Surrogate-model predictions for real and hypothetical materials:

When Sc5AuSe4 (Immm) is calculated with ML-HSE06, the estimated band gap is 0.00 eV.